Estimates from a network trained on simulations for known or invented materials (not calculations).

Compound, Symmetry, System, Method, Remark, Result
ordered Ca3Si2.4Ge1.6P6, P21/m, -, ML-r²SCANh, -, static dielectric constant 15.4
amorphous Sb88Mg12 oxynitride with 36% N, -, -, ML-r2SCAN, a learned potential made the glass, ΔE_form -1.21 eV/atom
CoHo2C, P63/mmc, (10-12) surface, ML-r2SCAN, -, electron work function 3.05 eV
Zn15Zr5Sr12As4, Ia-3, -, ML-r2SCAN, -, electrical resistivity at 300 K 148 uOhm cm
Hg2Te3, R-3, -, ML-r²SCAN+rVV10, -, estimated band gap 0.45 eV
Zr6BeGe2, P-62m, -, "ML-r²SCAN, quasi-harmonic to first order", -, average linear CTE at 300 K (r2SCAN) 8.0 ppm/K
BeCu2SiSe4, I-42m, Ni-on-Cu substitution, ML-HSE06, further charges may be stable, ε(+1/0) − E_v 0.36 eV
AuPb2Br7, P-1, (010) surface, ML-r²SCAN+rVV10, -, ionization energy 7.09 eV
polar orthorhombic ZrO2, -, Ga-on-Zr substitution, "an ML model of the study of a defect (r²SCAN, against HSE06's band edges)", further charges may be stable, "defect formation energy (DFE) with E_F at the center of the band gap, under defect-favoring growth conditions 0.73 eV"
"interface of InAs1−xPx (x = 0.625) with Al0.6875Ga0.3125As0.375Sb0.625, coherently strained to (110)-oriented GaAs", -, -, ML-HSE06 + SOC, this method failed a lab check, conduction-band edge of the second layer above that of the first layer 0.36 eV
Pm-3m Sc3InN(100)/Fm-3m LiF(100) contact, -, -, ML-r²SCAN+rVV10 with HSE06 band edges, this method failed a lab check, n-SBH 4.36 eV
amorphous As53Al47 oxynitride with 16% N, -, -, ML-HSE06, a learned potential made the glass, estimated electronic gap counting tail states 3.91 eV
In0.625Ga0.375As0.9375P0.0625/ZnSe0.5Te0.5 on In0.1875Al0.8125As(110), -, -, ML-HSE06 + SOC, this method failed a lab check, conduction-band edge of the second layer above that of the first layer 0.87 eV
MgNi2RhB, P4/mmm, -, ML-r2SCAN, -, estimated band gap 0.00 eV
a-(TeO2)0.535(HfO2)0.396(Ta2O5)0.07, -, -, ML-r²SCAN+rVV10, a learned potential made the glass, mass density (ρ) 6.83 g/cm3
Au3PSe4, P-3m1, -, ML-r²SCAN+rVV10, -, formation enthalpy 0.04 eV/atom
Y2Mg3P4, P-3m1, -, ML-r²SCAN+rVV10, -, estimated band gap 0.74 eV
Ba2Ti2O5, P4/mmm, (112) surface, an ML model of the study of adsorption in HSE06 (starting from r²SCAN's structures), -, CO adsorption energy (HSE06) -1.55 eV
P63/mmc Hf2S(0001)/R-3m Bi2GeTe4(0001) contact, -, -, ML-r²SCAN+rVV10 with HSE06 band edges, this method failed a lab check, n-SBH -0.39 eV
Rh(111) coating on TiSi-terminated Mn5Si3-type Ti5Si3(0001), -, -, ML-r²SCAN+rVV10, this method failed a lab check, work of separation (WoS) 5.13 J m-2
In2ZnGeN4, Pmn21, -, ML-r²SCANh, -, estimated band gap 1.57 eV
LiPrO2, P21/c, "Fe on Pr's site, in the growth that favours it most", ML-r²SCAN with HSE06 band edges, further charges may be stable, defect formation energy at mid-gap 1.72 eV
P63/mmc MnSb(10-10)/Fm-3m SrF2(111) contact, -, -, ML-r²SCAN+rVV10 with HSE06 band edges, this method failed a lab check, n-SBH 3.61 eV
MgCu2 on Ge(111), -, -, ML-r²SCAN with HSE06 band edges, this method failed a lab check, n-SBH 0.52 eV
a-Si0.76Sr0.24O1.346N0.276, -, -, ML-r2SCAN, a learned potential made the glass, ΔE_form -2.67 eV/atom
Nb3GaAg3KO12, R-3, "neutral O vacancy, O-rich growth conditions", ML-r2SCAN, -, defect formation enthalpy ΔH_f 0.62 eV
In4TaPt5, R-3m, (10-110) surface, ML-r2SCAN, -, electron work function 4.53 eV
Cd4Ag5Li, P-1, -, ML-r2SCAN, -, electrical resistivity at 300 K 5.7 uOhm cm
Ca4Pd5Ni, P4/mmm, -, ML-r2SCAN, -, ω_p 3.50 eV
KScSi2O6, C2/c, -, ML-r2SCAN, -, effective mass of a hole (m*_h) 4.3 m0
Ga6PNO6, Cmcm, interstitial O, ML-r²SCAN with HSE06 band edges, further charges may be stable, ε(+1/0) − E_v 1.02 eV
Zn15BaS16, Pm, -, ML-HSE06, -, estimated band gap 3.18 eV